Approximate values: calculated results with some random noise added.

For the metastable (0/1+) donor level above the valence band of F at the O position complexed with Sr at the Hf position in monoclinic hafnium oxide (P2<sub>1</sub>/c) (remark: the host may rearrange around F_O–Sr_Hf(+1)), approximate r2SCAN yields 0.04 eV.
The approximate HSE06 with spin–orbit coupling result for the segregation energy relative to the bulk of S for Ge in the film (site 2, with 2 Ni and 3 Ge as neighbours) at a contact of amorphous Ni0.50Ge0.50 on Ge, sample 3 is -2.29 eV.
The approximate r2SCAN+rVV10 data give the ideal work of separation (unrelaxed) for monolayer PdSe2 on ZrC(100) (remark: the sheet didn't stay whole) as about 0.81 J m-2.
We report the approximate r2SCAN (0/2+) transition level above the valence band for Al on Mg's site next to Al on Mg's site in MgO (Fm-3m) (remark: at or just beyond a band edge in HSE06) as about 5.57 eV.
In this work, the binding energy E<sub>b</sub> (neutral pair from neutral constituents, isolated defects minus complex) for Te on As's site next to interstitial H in zinc-blende GaAs (F-43m) at the approximate HSE06 level is 1.73 eV.
